{"compound": "hexagonal Ca-Ir-Ga-Sn compound Ca3IrGa3Sn2", "space_group": "P-62m, hexagonal", "method": "ML-DFT-r2SCAN", "spectral reflectance R(λ) at 550 nm [%]": 53.3}
{"compound": "Sc2Ru2In15", "space_group": "R-3m", "method": "ML-DFT-r2SCAN", "spectral reflectance R(λ) at 550 nm [%]": 62.6}
{"compound": "MnFe3Cu8", "space_group": "P-3", "method": "ML-DFT-r2SCAN", "spectral reflectance R(λ) at 550 nm [%]": 60.0}
{"compound": "orthorhombic La-Ir-Cu-Al compound La2IrCuAl4", "space_group": "Amm2, orthorhombic", "method": "ML-DFT-r2SCAN", "spectral reflectance R(λ) at 550 nm [%]": 55.2}
{"compound": "trigonal Hf2TiGaRu2Pt2", "space_group": "P3m1, trigonal", "method": "ML-DFT-r2SCAN", "spectral reflectance R(λ) at 550 nm [%]": 49.5}
{"compound": "orthorhombic Ta-Zn-Rh-W compound Ta8Zn3RhW4", "space_group": "Cmm2, orthorhombic", "method": "ML-DFT-r2SCAN", "spectral reflectance R(λ) at 550 nm [%]": 56.3}
{"compound": "triclinic La-Y-Al-Zn compound La10Y2Al4Zn", "space_group": "P-1, triclinic", "method": "ML-DFT-r2SCAN", "spectral reflectance R(λ) at 550 nm [%]": 62.6}
{"compound": "tetragonal Ba-Y-Ag compound BaYAg2", "space_group": "P4/mmm, tetragonal", "method": "ML-DFT-r2SCAN", "spectral reflectance R(λ) at 550 nm [%]": 39.1}
{"compound": "tetragonal Ti2SnBPt7W", "space_group": "P4mm, tetragonal", "method": "ML-DFT-r2SCAN", "spectral reflectance R(λ) at 550 nm [%]": 56.3}
{"compound": "RuAuZn2", "space_group": "P4/mmm", "method": "ML-DFT-r2SCAN", "spectral reflectance R(λ) at 550 nm [%]": 50.8}
{"compound": "ScZnGaAl", "space_group": "Pmmm", "method": "ML-DFT-r2SCAN", "spectral reflectance R(λ) at 550 nm [%]": 63.1}
{"compound": "tetragonal Zr-Ta-Pt compound ZrTa2Pt", "space_group": "P4mm, tetragonal", "method": "ML-DFT-r2SCAN", "spectral reflectance R(λ) at 550 nm [%]": 62.6}
{"compound": "tetragonal Ni-Au-Ga compound NiAuGa2", "space_group": "P4/mmm, tetragonal", "method": "ML-DFT-r2SCAN", "spectral reflectance R(λ) at 550 nm [%]": 62.5}
{"compound": "orthorhombic BaYIrSi3 (barium yttrium iridium silicide)", "space_group": "Fmmm, orthorhombic", "method": "ML-DFT-r2SCAN", "spectral reflectance R(λ) at 550 nm [%]": 41.9}
{"compound": "trigonal CaLa3Y3H14 (calcium lanthanum yttrium hydride)", "space_group": "P-3m1, trigonal", "method": "ML-DFT-r2SCAN", "spectral reflectance R(λ) at 550 nm [%]": 22.0}
{"compound": "hexagonal CdWN2 (cadmium tungsten nitride)", "space_group": "P63/mmc, hexagonal", "method": "ML-DFT-r2SCAN", "spectral reflectance R(λ) at 550 nm [%]": 38.1}